Estimates, from a fitted model

For each compound: ML-estimated energy gap [eV]; ML-estimated Young modulus [GPa]; ML-estimated melting temperature [K]
monoclinic Ba2Ti4O9F2 (C2/m, No. 12) = 3.20, 150, 1800
Hg2GeSe3Te = 1.07, 41, 900
MgTeO4 = 3.92, 220, 1600
Cu2GeSe2.04S0.96 = 1.14, 71, 970
K4Tl9Sb4O12 = 2.26, 29, 830
YSBO2 = 4.13, 66, 1500
InSiS = 1.65, 57, 1100
Cs3Bi0.5Sb1.5Br9 = 2.42, 18, 940